Surrogate-model predictions

We ran ML-predicted DFT-HSE06 on Lu on B's site next to W on B's site in h-BN (space group P63/mmc) and found that its binding energy for Lu_B⁰ + W_B⁺³ → (Lu_B-W_B)⁺³ (energy released on pairing) is 0.82 eV.
We ran estimated DFT-HSE06 on Cr_i-Ni_i in 4H-silicon carbide and found that its binding energy for Cr_i⁺¹ + Ni_i⁰ → (Cr_i-Ni_i)⁺¹ (energy released on pairing) is 0.78 eV.
When V_Mo-Ni_i in molybdenite (molybdenum disulfide) (space group P6_3/mmc) is calculated with estimated DFT-HSE06 (remark: shallow levels aren't counted), the (0/-1) acceptor level above the valence band is 0.5 eV.
When Bi on Si's site next to interstitial Na in diamond cubic Si (space group Fd-3m) is calculated with surrogate DFT-HSE06, the binding energy for Fermi energy at mid-gap (energy released on pairing) is -0.34 eV.